Estimates for ideal, clean interfaces

Crystal	Functional	Remark	Interfacial work of separation [J/m2]
ThO2(111)/Ni(001) interface	ML-predicted r2SCAN+rVV10	this method failed a lab check: a work of adhesion's change between two substrates	1.56
I4/m Hf5Te4(110) on Pm-3m AuZn(110)	ML-predicted r2SCAN+rVV10	-	1.4
Ti2N(111)/Al(111) interface	ML-predicted r2SCAN+rVV10	this method has passed no lab check, and failed one on pairs that react	2.43
bcc W(100) on a RuIn3(001) substrate	ML-predicted r2SCAN+rVV10	this method failed a lab check: work of separation	3.77
LaPt2(100) on a Pt2Si(112) substrate	ML-predicted r2SCAN+rVV10	-	3.22
PbF2(110) on a rhombohedral LaAlO3(11-20) substrate	ML-predicted r2SCAN+rVV10	-	1.27
ScGe(111) on a Tm2O2S(0001) substrate	ML-predicted r2SCAN+rVV10	this method failed a lab check: work of separation	1.52
Be(0001) on Nb2C(01−12) (anti-CdI2 structure)	ML-predicted r2SCAN+rVV10	this method has passed no lab check, and failed one on pairs that react	3.2
Ir(111) on a ScPdSb(110) substrate	ML-predicted r2SCAN+rVV10	this method failed a lab check: work of separation	3.35
Pb(001) on AlF3(10−10) (rhombohedral trifluoride structure)	ML-predicted r2SCAN+rVV10	this method failed a lab check: a work of adhesion's change between two substrates	0.22
P4/mmm NbRu(101) on R-3c NdAlO3(10-14)	ML-predicted r2SCAN+rVV10	this method failed a lab check: work of separation	2.54
hexagonal GaN(0001)B on a ZnO(0001)A substrate	ML-predicted r2SCAN+rVV10	-	5.1
Mo-terminated Mo3Si(001)/Ga(010) interface	ML-predicted r2SCAN+rVV10	this method has passed no lab check, and failed one on pairs that react	3.61
Cu6Sn5(110) on a Sr2Ge(001) substrate	ML-predicted r2SCAN+rVV10	this method failed a lab check: work of separation	1.5
Pd2Si(10−11)/AgMg(110) interface	ML-predicted r2SCAN+rVV10	this method has passed no lab check, and failed one on pairs that react	2.3
La2BiO2(101) on a SrF2(111) substrate	ML-predicted r2SCAN+rVV10	this method failed a lab check: work of separation	0.65